arsenic(01-12)/1L bismuth oxybromide junction by ML-r2SCAN+rVV10 with HSE06 band edges (remark: this method failed a lab check) → electron barrier -0.2 eV
amorphous Al64B36 at 2.167 g/cm³ by ML-r2SCAN+rVV10 (remark: a learned potential made the glass) → Young's modulus 132 GPa
(100)-oriented KSb(SO4)2 surface (P21/c, No. 14), from the bulk band edges by ML-DFT-HSE06 → ionization potential 8.2 eV
GaSb2 (I4122, No. 98) by ML-r2SCAN+rVV10 → mean electron mass 0.16 electron masses
(130)-oriented ScMgRu surface (Cmcm, No. 63) by ML-DFT-r2SCAN → surface energy 1.3 J/m²
Ca3BiP (C2/c, No. 15) by ML-r2SCAN+rVV10 → mean linear thermal expansion at 300 K 13 ppm/K
Pd8O4BrCl7 (P1), (102) surface, from the bulk band edges by ML-DFT-r2SCAN → ionization potential 6.3 eV
Cs6O2Se (P31m, No. 157) by ML-r2SCAN+rVV10 → mean electron mass 0.4 electron masses